LiScF4 (lithium scandium fluoride) (space group P213, cubic), (210)-oriented surface; ML-r2SCAN; estimated gap at face: 6.50 eV
Cs2HgSe (cesium mercury selenide) (space group Fm-3m, cubic), (210)-oriented surface; ML-r2SCAN; estimated gap at face: 1.84 eV
Ga2Si2O7(111) surface (space group C2/m, monoclinic); ML-r2SCAN; estimated gap at face: 3.93 eV
KLaNbV3O11(11-20) surface (space group R3m, rhombohedral); ML-r2SCAN+U; estimated gap at face: 0.66 eV
LaSb3O9 (space group Cmcm), (100) surface; ML-r2SCAN; estimated gap at face: 1.61 eV
C11H7O3Re(100) surface (space group P-1, triclinic); ML-r2SCAN; estimated gap at face: 3.28 eV
CaAlF5 (calcium aluminum fluoride) (space group C2/c, monoclinic), (001)-oriented surface; ML-r2SCAN+U; estimated gap at face: 7.12 eV
Ca2P2S6(011) surface (space group P21/c, monoclinic); ML-r2SCAN; estimated gap at face: 3.46 eV
Sr2DyNbO6 (strontium dysprosium niobium oxide) (space group Fm-3m, cubic), (111)-oriented surface; ML-r2SCAN (remark: 4f levels left out); estimated gap at face: 2.11 eV
B2GeO5(110) surface (space group Pnnm, orthorhombic); ML-r2SCAN; estimated gap at face: 3.79 eV
BiScWO6 (bismuth scandium tungsten oxide) (space group P-31c, trigonal), (0001)-oriented surface; ML-r2SCAN; estimated gap at face: 1.84 eV
TeO3(111) surface (space group P4/nmm, tetragonal); ML-r2SCAN; estimated gap at face: 0.45 eV
C10H12MnN6O2CuSe4(011) surface (space group P-1, triclinic); ML-r2SCAN+rVV10; estimated gap at face: 0.39 eV
RaAg2SiS4(001) surface (space group I222, orthorhombic); ML-r2SCAN+rVV10; estimated gap at face: 1.39 eV
CaGdO(BO3) (space group Pnma, orthorhombic), (110)-oriented surface; ML-r2SCAN; estimated gap at face: 4.04 eV
LiCd2InS4 (lithium cadmium indium sulfide) (space group Cm, monoclinic), (10-1)-oriented surface; ML-r2SCAN+rVV10; estimated gap at face: 1.65 eV
MoO(PuO4) (space group Pna21, orthorhombic), (100)-oriented surface; ML-r2SCAN+U; estimated gap at face: 1.11 eV
BaAu2GeS4(001) surface (space group C2221, orthorhombic); ML-r2SCAN; estimated gap at face: 1.16 eV
Sc3BiO6 (space group R-3), (10-11) surface; ML-r2SCAN+U; estimated gap at face: 2.57 eV
KVO2(IO3)2(011) surface (space group P21/c, monoclinic); ML-r2SCAN; estimated gap at face: 2.95 eV
CaZr(AsO4)2(100) surface (space group I-4m2, tetragonal); ML-r2SCAN; estimated gap at face: 3.93 eV
KNaTe (potassium sodium telluride) (space group P4/nmm, tetragonal), (101)-oriented surface; ML-r2SCAN+rVV10; estimated gap at face: 2.46 eV
SrBeO2 (strontium beryllium oxide) (space group I-42d, tetragonal), (102)-oriented surface; ML-r2SCAN; estimated gap at face: 3.91 eV
K2RaCr2O8 (potassium radium chromium oxide) (space group R-3m, rhombohedral), (01-12)-oriented surface; ML-r2SCAN; estimated gap at face: 2.91 eV
Na2MnGeS4(110) surface (space group Pmn21, orthorhombic); ML-r2SCAN; estimated gap at face: 2.18 eV
Sm2OSe2 (space group P21/c), (10-2) surface; ML-r2SCAN (remark: 4f levels left out); estimated gap at face: 2.32 eV
Li-Be-Bi compound LiBeBi (space group P63mc, hexagonal), (10-10)-oriented surface; ML-r2SCAN+rVV10; estimated gap at face: 0.50 eV
CaS (calcium sulfide) (space group Fm-3m, cubic), (331)-oriented surface; ML-r2SCAN; estimated gap at face: 2.73 eV
Ca3Nb2S8 (calcium niobium sulfide) (space group P-1, triclinic), (001)-oriented surface; ML-r2SCAN; estimated gap at face: 1.40 eV
BaS7 (barium sulfide) (space group C2, monoclinic), (20-1)-oriented surface; ML-r2SCAN+rVV10; estimated gap at face: 1.69 eV
LT-HfMo2O8(110) surface; ML-r2SCAN; estimated gap at face: 2.59 eV
Sr3Ti2O7 (strontium titanium oxide) (space group I4/mmm, tetragonal), (001)-oriented surface; ML-r2SCAN; estimated gap at face: 2.36 eV